Approximate values from a learned model for possibly hypothetical materials (not calculations)

## tetragonal Tl₂PdBr₄ (P4/mmm, No. 123)
ML-r²SCAN+rVV10 results
ZPVE: 17 meV per atom

## cubic Hf₆Ga₂O (Fm3̄m, No. 225)
ML-r²SCAN results
ZPVE: 30 meV per atom

## Cs3Al2F9 (P63/mmc)
ML-r²SCAN results
ZPVE: 51 meV per atom

## orthorhombic BaSr₂MoO₇ (Imma, No. 74)
ML-r²SCAN results
ZPVE: 56 meV per atom

## Pr3Hf6Si6B2As4 (Cmmm)
ML-r²SCAN results
ZPVE: 41 meV per atom

## orthorhombic Mg₄In₆O₁₃ (Iba2, No. 45)
ML-r²SCAN results
ZPVE: 65 meV per atom

## Pt5Se4 (I4/m)
ML-r²SCAN results
ZPVE: 28 meV per atom

## SrMg8O16 (P-3m1)
ML-r²SCAN+rVV10 results
ZPVE: 74 meV per atom